Neural-network predictions for real and hypothetical materials (not calculations):

Q: What does ML-r2SCAN+rVV10 give for a Lu(10-11) (P63/mmc)/TbMg(111) (Pm-3m) stack (remark: this method failed a lab check)?
A: The work of separation W_sep is 2.26 J/m².

Task: estimate the ML-r2SCAN+rVV10 result for a Bi2Al4O9(010) (Pbam)/ZrSe3(001) (P21/m) stack (remark: this method failed a lab check).
Answer: work of separation W_sep 0.18 J/m²

Task: estimate the ML-r2SCAN+rVV10 result for a Mg(10-10) (P63/mmc)/AlPO4(0001) (P3121) stack (remark: this method failed a lab check).
Answer: work of separation W_sep 1.85 J/m²

Q: What does ML-r2SCAN+rVV10 give for an AlB2(10-11) (P6/mmm)/Ba2NF(10-14) (R-3m) stack (remark: this method failed a lab check)?
A: The work of separation W_sep is 1.32 J/m².

Task: estimate the ML-r2SCAN+rVV10 result for a CaCd2As2(10-11) (P-3m1)/CdS(10-10) (P63mc) stack (remark: this method failed a lab check).
Answer: work of separation W_sep 0.66 J/m²

Q: What does ML-r2SCAN+rVV10 give for a MgSiN2(010) (Pna21)/InGaAs2(112) (P-4m2) [zincblende (110)] stack (remark: this method failed a lab check)?
A: The work of separation W_sep is 0.94 J/m².

Q: What does ML-r2SCAN+rVV10 give for a Ru7B3(11-20) (P63mc)/BaTiO3(100) (Amm2) stack (remark: this method failed a lab check)?
A: The work of separation W_sep is 2.28 J/m².

Task: estimate the ML-r2SCAN+rVV10 result for F-43m CdS(100) on Fm-3m ZrO2(110), fit 2 (remark: this method failed a lab check).
Answer: work of separation W_sep 0.91 J/m²

Q: What does ML-r2SCAN+rVV10 give for a Pt2Si(101) (I4/mmm)/CaO2(001) (I4/mmm) stack (remark: this method failed a lab check)?
A: The work of separation W_sep is 1.38 J/m².

Task: estimate the ML-r2SCAN+rVV10 result for a SmRh(110) (Pm-3m)/BaCu2Se2(001) (Pnma) stack (remark: this method failed a lab check).
Answer: work of separation W_sep 2.32 J/m²

Q: What does ML-r2SCAN+rVV10 give for P63/mmc Ti(0001) on Amm2 BaTiO3(100) (remark: this method failed a lab check)?
A: The work of separation W_sep is 3.25 J/m².

Task: estimate the ML-r2SCAN+rVV10 result for a CoF2(100) (P42/mnm)/KTaO3(110) (Pm-3m) stack, fit 3 (remark: this method failed a lab check).
Answer: work of separation W_sep 1.79 J/m²